cubic Sr4AgSn8 (P4_332); ML-DFT-r2SCAN; plasma frequency 2.77 eV
tetragonal LaY4In5 (P4/mmm); ML-DFT-r2SCAN; plasma frequency 3.24 eV